formula & space group & case & method & result \\
\hline
Ti$_3$Co$_5$P$_4$ & Pm & - & ML-DFT (r2SCAN) & spin polarisation of current 24 % \\
Rb$_2$Ag$_2$PuS$_4$ & C2 & temperature: 300 K & ML-r²SCAN+rVV10 & heat capacity weighted anharmonic linewidth percent of frequency 5.7 \\